All results below come from a machine-learned surrogate that estimates what the named method would give; none is a calculation or measurement. Some random noise has been added.

With the surrogate HSE06 functional, the incremental interstitial binding energy for the complex formed when Ni at an interstitial site joins a vacancy whose nearest neighbours include two B in Si (Fd-3m) (remark: all defects neutral) works out to 3.1 eV.
The surrogate HSE06 prediction for the binding energy (cost of moving the two defects far apart, all species neutral) of one W atom in an interstitial position and Cr at a site normally held by Si side by side in SiGe, ordered as zinc blende (the real alloy is random) is 2.2 eV.
The surrogate HSE06 defect-pair binding energy for the nearest-neighbour configuration of Au at a site normally held by Ge and one As atom in place of a host Si atom in SiGe, ordered as zinc blende (the real alloy is random) (remark: all defects neutral) is 1.3 eV.
The surrogate HSE06 binding energy (drop in energy from two distant neutral defects to one neutral pair) for a vacancy on the Si sublattice immediately neighbouring substitutional Hf on the Ge site in SiGe (F-43m) is 2.49 eV.
The surrogate HSE06 data give the interstitial trapping energy (energy before capture minus energy after, neutral charge states throughout) for the defect in Ge made by adding a single Al interstitial to a vacant site bordered by one Ga in substitutional positions as about 5.18 eV.
The surrogate HSE06 functional places the neutral-state binding energy for one Ag atom in an interstitial position as a nearest neighbour of substitutional Ru on the Si site in silicon at 2.3 eV.
In the surrogate HSE06 description of a pair of adjacent defects in SiGe comprising Au substituting for Ge and an extra Nb atom between lattice sites, the neutral complex binding energy is about 1.86 eV.
